At the ML-r²SCAN+rVV10 with HSE06 band edges level, a CuAlTe2(110) (I-42d)/VFeSb(110) (F-43m) stack shows a valence-band offset (CuAlTe2 minus VFeSb) of -0.25 eV.

According to ML-r²SCAN with HSE06 band edges, Si(111) with a W2B overlayer (remark: this method failed a lab check) has an Ec − EF at the interface of 0.52 eV.